Machine-learning estimates, not calculations

Within ML-r2SCAN+rVV10, fcc palladium(110)/orthorhombic SRO(100) is found to have a W_sep of 2.45 J/m2. cubic YMg(111)/cubic scandium dodecaboride (111) was studied in ML-r2SCAN+rVV10, where its W_sep equals 4.64 J/m2. Within ML-r2SCAN+rVV10, P-3m1 Ta2C(01-11) on P63/mmc MoSe2(0001) (remark: this method failed a lab check: work of separation) is found to have a W_sep of 1.12 J/m2. cubic yttrium phosphide (100)/monoclinic HgCdO2(010) was studied in ML-r2SCAN+rVV10 (remark: this method failed a lab check: work of separation), where its W_sep equals 1.32 J/m2.